Machine-learning estimates, not calculations

crystal	functional	remark	interfacial work of separation [J m⁻²]
Fm-3m Au(100) on P21/m Nb2Se3(10-1)	ML-estimated r2SCAN+rVV10	-	0.98
hexagonal Ru(0001) on a hexagonal BN(0001) substrate	ML-estimated r2SCAN+rVV10	this method failed a lab check: work of separation	0.45